Estimates, from a fitted model

Columns: ML-estimated bulk modulus [gigapascals]; ML-estimated rigidity modulus [GPa]
CrGaSe2.4S0.6 = 40.5 22.4
FeH2TeO5 = 69 40.4
Ca3NiRu2O9 = 145 62
EuS4 = 31.8 16.6
Zn0.9Cu0.1BF5 = 27.5 18.6
NdFeAsO0.69F0.31 (P4/nmm) = 95 47.2
CoO4P2 = 56 28.7
SiAgF5 = 31.8 12.4
Co12Nb6PCl3O28 = 123 43.7
BiEuO2I = 46.6 24.9
BaNaAs = 33.7 21.2
SbIr3 = 244 98
NdMnAsO0.94F0.06 = 75 39.1
Zn2SrLiNCl4 = 35.7 18.6
AuTa2 = 219 79
AlSr4Cl3F8 = 60 29.1
Al0.6Ga0.4PO4 = 33.6 29.7
MgH8C2Se2N2O4 = 14.9 7.8
MgPbN2 = 109 51
Co2CaLu2O7 = 176 82
Rb(ZnO)2 = 66 31.1
LiSrF3 = 79 47.1
Al2Gd2BaO7 = 155 94
Nb2Sr4O9 = 98 50